Machine-learning estimates, not calculations

Pm-3m Ni3Si(100) on P213 RuSi(100) by ML-r²SCAN+rVV10 (remark: this method failed a lab check: work of separation) => work of separation W_sep 4.6 J m-2
tetragonal V3B2(201)/hexagonal Hf(0001) by ML-r²SCAN+rVV10 => work of separation W_sep 4.9 J m-2
Pm-3m LaSn3(111) on R-3m Pt3Te4(0001) by ML-r²SCAN+rVV10 => work of separation W_sep 1 J m-2
orthorhombic CaTiO3(100)/tetragonal Ba3SiO5(112) by ML-r²SCAN+rVV10 => work of separation W_sep 0.7 J m-2
orthorhombic CaAg(001)/anti-ThCr2Si2-type Gd2BiO2(001) by ML-r²SCAN+rVV10 => work of separation W_sep 2 J m-2
Fd-3m Bi2Ir2O7(100) on P4/mbm RbAlF4(001) by ML-r²SCAN+rVV10 (remark: this method failed a lab check: work of separation) => work of separation W_sep 0.6 J m-2
hexagonal Ru(10-10)/cubic RuAl(100) by ML-r²SCAN+rVV10 => work of separation W_sep 5.5 J m-2
cubic Mo3Si(110)/C15 NdMg2(110) by ML-r²SCAN+rVV10 => work of separation W_sep 3.3 J m-2
cubic SrMg(111)/body-centered tetragonal In(101) by ML-r²SCAN+rVV10 => work of separation W_sep 1.6 J m-2
tetragonal CaHI(001)/cubic GeTe(100) by ML-r²SCAN+rVV10 => work of separation W_sep 0.3 J m-2
tetragonal Ba2ZnN2(001)/cubic ScF3(100) by ML-r²SCAN+rVV10 => work of separation W_sep 0.5 J m-2
Fm-3m Al(111) on Pm-3m YZn(111) by ML-r²SCAN+rVV10 => work of separation W_sep 2.3 J m-2
cubic Mo3Si(100)/tetragonal Fe2B(101) by ML-r²SCAN+rVV10 => work of separation W_sep 4.1 J m-2
cubic PtSn2(111)/rhombohedral Sb2TeSe2(0001) by ML-r²SCAN+rVV10 (remark: this method failed a lab check: work of separation) => work of separation W_sep 0.4 J m-2
cubic ScB12(100)/tetragonal TiAl3(001) by ML-r²SCAN+rVV10 => work of separation W_sep 4.3 J m-2
cubic LaMg(100)/rhombohedral KErTe2(10-11) by ML-r²SCAN+rVV10 (remark: this method failed a lab check: work of separation) => work of separation W_sep 0.9 J m-2